A fitted model's guesses for known or invented materials (not first-principles results)

Within ML-r²SCAN, Ni3Mn2Si3 [#63] is found to have a solar energy absorption of an opaque layer of 45.5 %.